Fe2GeP (P21/c), (010) surface / ML-DFT-r2SCAN / workfunction 4.74 eV
BN2 (Pa-3), neutral vacant N site (VN), N-rich / ML-DFT-r2SCAN / ΔEf 0.03 eV
Pb0.5Ba0.5TiO3/KNbO3, strained to SrTiO3 (001) / an ML model of a dielectric-dependent hybrid + spin-orbit coupling (remark: this method failed a lab check) / valence band discontinuity ΔEv (positive if higher in Ba0.5Pb0.5TiO3) 1.03 eV
WP2 contact to O-terminated diamond (111) / ML-r2SCAN with HSE06 band edges (remark: this method failed a lab check) / n-type SBH 3.16 eV
a-Ga29Te39S32 (at.%) / ML-r2SCAN+rVV10 (remark: a learned potential made the glass) / Young modulus 27.6 GPa
Ca3Ge2Si2 (C2/m), (10-1) facet / an ML model of the study of adsorption in HSE06+D4 (starting from r2SCAN+rVV10's structures) / S adsorption energy (HSE06+D4) -1.95 eV
Ca14ZnGa8Rh8Au2 (C2) / ML-DFT-r2SCAN / E_form -0.63 eV per atom
Ti2V5C4N3 (R-3m) / ML-r2SCAN, quasi-harmonic to first order / mean linear thermal expansion coefficient at 300 K from r2SCAN 6.6 ppm/K
trigonal HfS2 (0001)/half-Heusler ThNiSn (110) / ML-r2SCAN+rVV10 with HSE06 band edges / valence band discontinuity ΔEv (positive if higher in HfS2) -1.22 eV
MnPd8Ga2 (Cm) / ML-DFT-r2SCAN / E_form -0.45 eV per atom
a-(Al2O3)0.584(Y2O3)0.186(SiO2)0.23 / ML-r2SCAN+rVV10 (remark: a learned potential made the glass) / Young modulus 125 GPa
SrCa14Mg (P4/mmm) / ML-DFT-r2SCAN / E_form 0.04 eV per atom